* CaAl2Zn3Se4O3 (space group P-4): ML-DFT-HSE06 (remark: without LO-TO splitting) highest zone-center phonon frequency 777 cm-1
* LiMnSb3O10 (space group P42nm, No. 102): ML-r²SCAN+U+rVV10 (remark: without LO-TO splitting) highest zone-center phonon frequency 825 cm-1
* NaTaOF4 (space group P4/n, No. 85): ML-r²SCANh (remark: without LO-TO splitting) highest zone-center phonon frequency 874 cm-1
* Li3Nb2VAg6O12 (space group Cmce, No. 64): ML-r²SCANh (remark: without LO-TO splitting) highest zone-center phonon frequency 854 cm-1
* SmLu3Al2O9 (space group P21/c, No. 14): ML-DFT-r2SCAN (remark: without LO-TO splitting) highest zone-center phonon frequency 821 cm-1
* HfGa5Ni16 (space group P2/m): ML-DFT-r2SCAN (remark: without LO-TO splitting) highest zone-center phonon frequency 312 cm-1
* PdC12O2H8F (space group C2): ML-r²SCAN+rVV10 (remark: without LO-TO splitting) highest zone-center phonon frequency 3268 cm-1
* Mg2CoRh2 (space group I41md, No. 109): ML-DFT-r2SCAN (remark: without LO-TO splitting) highest zone-center phonon frequency 308 cm-1
* MgMnIn2Br6 (space group Fm-3m): ML-DFT-r2SCAN (remark: without LO-TO splitting) highest zone-center phonon frequency 248 cm-1
* As2GeSe4 (space group R3m, No. 160): ML-r²SCAN+rVV10 (remark: without LO-TO splitting) highest zone-center phonon frequency 244 cm-1
* Zn2Al3Sb3Te2 (space group C2, No. 5): ML-r²SCAN+rVV10 (remark: without LO-TO splitting) highest zone-center phonon frequency 333 cm-1
* Li4TiS4 (space group I-42m): ML-r²SCAN+rVV10 (remark: without LO-TO splitting) highest zone-center phonon frequency 482 cm-1
* Be7O2(AsO6)(AsO4) (space group Imma): ML-r²SCAN+U (remark: without LO-TO splitting) highest zone-center phonon frequency 1060 cm-1
* Li31MnO8SeCl15 (space group Pm, No. 6): ML-DFT-r2SCAN (remark: without LO-TO splitting) highest zone-center phonon frequency 678 cm-1
* ZrTe5 (space group Cm): ML-r²SCAN+rVV10 (remark: without LO-TO splitting) highest zone-center phonon frequency 221 cm-1
* Cu(OH)F (space group P21/c, No. 14): ML-r²SCAN+rVV10 (remark: without LO-TO splitting) highest zone-center phonon frequency 3312 cm-1
* Y2CaO4 (space group C2/m): ML-r²SCANh (remark: without LO-TO splitting) highest zone-center phonon frequency 621 cm-1
* Sr3Al3Zn10Ni2 (space group P1): ML-DFT-r2SCAN (remark: without LO-TO splitting) highest zone-center phonon frequency 300 cm-1
* Ag2UO4 (space group Cmce): ML-DFT-HSE06 (remark: without LO-TO splitting) highest zone-center phonon frequency 767 cm-1
* Cd2MgNiO6 (space group R-3, No. 148): ML-r²SCAN+U (remark: without LO-TO splitting) highest zone-center phonon frequency 687 cm-1
* LiCu2SbS4 (space group I-42m, No. 121): ML-DFT-r2SCAN (remark: without LO-TO splitting) highest zone-center phonon frequency 380 cm-1
* Fe2Se3 (space group C2/m, No. 12): ML-DFT-r2SCAN (remark: without LO-TO splitting) highest zone-center phonon frequency 240 cm-1
* Ag2MgF4 (space group Pbam, No. 55): ML-DFT-r2SCAN (remark: without LO-TO splitting) highest zone-center phonon frequency 471 cm-1
* Mg2InCr3S8 (space group R-3m, No. 166): ML-DFT-r2SCAN (remark: without LO-TO splitting) highest zone-center phonon frequency 381 cm-1